Rough figures, taken from calculations and perturbed at random

{"compound": "wurtzite GaN", "system": "nearest-neighbour configuration of C on the N sublattice and the C-on-N substitution", "method": "approximate HSE06", "charge-neutral pair binding energy [eV]": 0.59}
{"compound": "diamond (C)", "system": "complex of S occupying one C site and an interstitial C atom at nearest-neighbour separation", "method": "approximate HSE06", "binding energy (positive if they attract) (S_C(+2) + C_i(0) → S_C–C_i(+2)) [eV]": 0.96}
{"compound": "alpha-Al2O3", "space_group": "R-3c", "system": "complex of Cl at a site normally held by O and an empty Al lattice site at nearest-neighbour separation", "method": "approximate HSE06", "remark": "Cl_O–v_Al(+2) can rearrange into a lower defect; Cl_O–v_Al can rearrange into a lower defect; the host may rearrange around v_Al(+1); v_Al can rearrange into a lower defect", "binding energy (positive if they attract) (Cl_O(+1) + v_Al(+1) → Cl_O–v_Al(+2)) [eV]": 3.15}
{"compound": "zinc-blende GaAs", "space_group": "F-43m", "system": "nearest-neighbour pair of the Mg-on-Ga substitution and S occupying one As site", "method": "approximate HSE06", "binding energy (positive if they attract) (Fermi level at the conduction band's bottom) [eV]": 0.85}
{"compound": "wurtzite ZnO", "space_group": "P63mc", "system": "Cl_O substitutional defect and Cu substituting for Zn on neighbouring sites", "method": "approximate HSE06", "association energy for Cl_O(+1) + Cu_Zn(0) + e⁻ → Cl_O–Cu_Zn(0) [eV]": 1.16}
{"compound": "HfZrO4", "space_group": "Pc", "system": "complex of N in place of one O atom and Ti substituting for Hf, an ordered alloy", "method": "approximate HSE06", "binding energy of the +1 complex [eV]": 0.7}
{"compound": "bulk 2H-WS2", "system": "nearest-neighbour configuration of the S vacancy and the Nb-on-W substitution", "method": "approximate HSE06", "complex binding energy with E_F at the conduction band's bottom [eV]": -0.53}
{"compound": "α-quartz SiO2", "space_group": "P3221", "system": "complex of a Mg_Si substitution and a Cu interstitial", "method": "approximate HSE06", "remark": "Mg_Si–Cu_i(0) can rearrange into a lower defect; Mg_Si–Cu_i can rearrange into a lower defect", "binding energy (positive if they attract) (Mg_Si(-1) + Cu_i(+1) → Mg_Si–Cu_i(0)) [eV]": 3.71}
{"compound": "monoclinic HfO2", "system": "single F atom replacing O and a single La atom replacing Hf on neighbouring sites", "method": "approximate HSE06", "binding energy (positive if they attract) (F_O(+1) + La_Hf(0) → F_O–La_Hf(+1)) [eV]": 0.7}
{"compound": "h-BN", "system": "Be on B's site next to C on N's site", "method": "approximate HSE06", "binding energy in the neutral charge state [eV]": 1.06}
{"compound": "bixbyite In2O3", "system": "V_In-H_i complex", "method": "approximate HSE06", "neutral complex dissociation energy [eV]": 2.4}
{"compound": "wurtzite AlN", "space_group": "P63mc", "system": "H_i-N_i complex", "method": "approximate HSE06", "energy lowering upon pairing, H_i(+1) + N_i(+1) → H_i–N_i(+2) [eV]": -0.26}